Within ML-r2SCAN+rVV10, amorphous Ga92Al8 oxide (remark: a learned potential made the glass) is found to have a Young's modulus (Y) of 120 GPa.

Within ML-r2SCAN+rVV10, amorphous Al27Si73 (at.%, ρ = 2.021 g/cm³) (remark: a learned potential made the glass) is found to have a Young's modulus (Y) of 94 GPa.

Within ML-r²SCAN, amorphous Co54Ba15Zr6As25 (at.%) (remark: a learned potential made the glass; the modulus is about 15% above a fully relaxed glass's) is found to have a Young's modulus (Y) of 62 GPa.

amorphous Fe24Co36B40 was studied in ML-r²SCAN (remark: a learned potential made the glass; the modulus is about 15% above a fully relaxed glass's), where its Young's modulus (Y) equals 224 GPa.

amorphous Ti61C34H5 (at.%, ρ = 2.327 g/cm³) was studied in ML-r2SCAN+rVV10 (remark: a learned potential made the glass), where its Young's modulus (Y) equals 195 GPa.

amorphous La2O3–TiO2–SnO2 (35.1 mol% La2O3, 45.9 mol% TiO2, 18.9 mol% SnO2) was studied in ML-r2SCAN+rVV10 (remark: a learned potential made the glass), where its Young's modulus (Y) equals 94 GPa.

Within ML-r2SCAN+rVV10, amorphous Si0.59La0.41O0.67N0.75 (remark: a learned potential made the glass) is found to have a Young's modulus (Y) of 108 GPa.

amorphous W15Se17S68 (at.%) was studied in ML-r2SCAN+rVV10 (remark: a learned potential made the glass), where its Young's modulus (Y) equals 15.9 GPa.

Within ML-r2SCAN+rVV10, amorphous Al2O3–HfO2–TiO2 (39.9 mol% Al2O3, 53.1 mol% HfO2, 7 mol% TiO2) (remark: a learned potential made the glass) is found to have a Young's modulus (Y) of 152 GPa.

Within ML-r²SCAN, amorphous W61Cu39 (remark: a learned potential made the glass; the modulus is about 15% above a fully relaxed glass's) is found to have a Young's modulus (Y) of 172 GPa.

amorphous Ga14In8Te13Se65 (at.%) was studied in ML-r2SCAN+rVV10 (remark: a learned potential made the glass), where its Young's modulus (Y) equals 22.1 GPa.

Within ML-r2SCAN+rVV10, amorphous Al0.56Sc0.24Zr0.2O1.1N0.33 (remark: a learned potential made the glass) is found to have a Young's modulus (Y) of 152 GPa.

amorphous Si16Sb21Te49Se14 was studied in ML-r2SCAN+rVV10 (remark: a learned potential made the glass), where its Young's modulus (Y) equals 16.9 GPa.

Within ML-r2SCAN+rVV10, amorphous Ca39B31Se30 oxide (remark: a learned potential made the glass) is found to have a Young's modulus (Y) of 50.5 GPa.

amorphous Hf51Zn49 (at.%) was studied in ML-r²SCAN (remark: a learned potential made the glass; the modulus is about 15% above a fully relaxed glass's), where its Young's modulus (Y) equals 98 GPa.

Within ML-r2SCAN+rVV10, amorphous SiO2–In2O3 (71 mol% SiO2, 29 mol% In2O3) (remark: a learned potential made the glass) is found to have a Young's modulus (Y) of 80 GPa.

Within ML-r2SCAN+rVV10, amorphous Co59Fe41 (at.%, ρ = 2.005 g/cm³) (remark: a learned potential made the glass) is found to have a Young's modulus (Y) of 166 GPa.

amorphous ZrO2–Al2O3 (93 mol% ZrO2, 7 mol% Al2O3) was studied in ML-r2SCAN+rVV10 (remark: a learned potential made the glass), where its Young's modulus (Y) equals 142 GPa.

Within ML-r2SCAN+rVV10, amorphous Ta2O5–Al2O3–P2O5 (59 mol% Ta2O5, 30 mol% Al2O3, 11 mol% P2O5) (remark: a learned potential made the glass) is found to have a Young's modulus (Y) of 88 GPa.

amorphous Ti52Ta34La14 oxide was studied in ML-r2SCAN+rVV10 (remark: a learned potential made the glass), where its Young's modulus (Y) equals 102 GPa.

amorphous Fe19Nb14P67 (at.%) was studied in ML-r²SCAN (remark: a learned potential made the glass; the modulus is about 15% above a fully relaxed glass's), where its Young's modulus (Y) equals 126 GPa.

amorphous Ba43Se26S31 (at.%) was studied in ML-r2SCAN+rVV10 (remark: a learned potential made the glass), where its Young's modulus (Y) equals 33.2 GPa.

Within ML-r2SCAN+rVV10, amorphous Ge25Te30Se13S32 (at.%) (remark: a learned potential made the glass) is found to have a Young's modulus (Y) of 16.9 GPa.

amorphous As40Te39Se10S11 (at.%) was studied in ML-r2SCAN+rVV10 (remark: a learned potential made the glass), where its Young's modulus (Y) equals 18.3 GPa.